| crystal | symmetry | case | theory | remark | trap level Et − Ev (0/+1) [eV] |
|---|---|---|---|---|---|
| PbSe | Fm-3m | Se vacancy | ML-HSE06 | further charges may be stable | 0.63 |
| Cs2UO2(P2O7) | Pmmn | Mg on Cs's site | ML-HSE06 | further charges may be stable | 2.97 |
| BaMgS2 | No. 26 | Fe substitutional on Mg (FeMg) | ML-r2SCAN with HSE06 band edges | further charges may be stable | 1.32 |
| HfFe6O11 | No. 12 | C substitutional on Fe (CFe) | ML-HSE06 | further charges may be stable | 2.60 |
| Cu2ZnSiTe2S2 | C2 | P on Si's site | ML-r2SCAN with HSE06 band edges | further charges may be stable | 0.83 |
| Mg6TiO8 | No. 63 | O monovacancy (VO) | ML-r2SCAN with HSE06 band edges | further charges may be stable | 4.06 |
| InSe (indium monoselenide) | No. 12 | Br substitutional on Se (BrSe) | ML-HSE06 | further charges may be stable | 1.60 |
| HgBeSe2 | No. 122 | Al substitutional on Be (AlBe) | ML-r2SCAN with HSE06 band edges | further charges may be stable | 1.90 |